ML-r2SCAN+rVV10 gives Y(0001) on AlF3(01−12) (rhombohedral trifluoride structure) (remark: this method failed a lab check) a work of adhesion (at most twice the metal's surface energy) of 1.32 J/m².
ML-r2SCAN with HSE06 band edges gives Cl_O in double perovskite Ba₂CaTeO₆ (at the chemical potential limit most favorable to the defect) (remark: further charges may be stable) a formation energy with Fermi level at valence band top (charge +1) of -0.27 eV.